Estimated by a model fitted to DFT

| compound | space group | system | functional | remark | result |
|---|---|---|---|---|---|
| θ-Al2O3 | - | interstitial Cr atom with Ga on the Al sublattice as its nearest neighbour | ML-estimated HSE06 | - | binding energy of the pair in charge state -1 0.48 eV |
| rutile SnO2 | P42/mnm | Sr on Sn's site next to a vacancy of Sn | ML-HSE06 | - | complex binding energy for total charge +2 3.15 eV |
| bixbyite In2O3 | - | Mo on In's site next to W on In's site | ML-estimated HSE06 | shallow levels aren't counted | +6/+5 thermodynamic level (from VBM) 0.87 eV |
| HfSiO4 | I41/amd | zinc atom occupying a hafnium site beside a barium atom occupying a hafnium site | surrogate HSE06 | shallow levels aren't counted | (0/-1) level measured from the valence band maximum 1.04 eV |